Surrogate-model predictions

| crystal | space group | system | theory | remark | transition level above valence band (+3/+2) [eV] |
|---|---|---|---|---|---|
| monoclinic HfO2 | P21/c | F replacing an O atom next to a Ni interstitial | ML-predicted HSE06 | shallow levels aren't counted | 1.97 |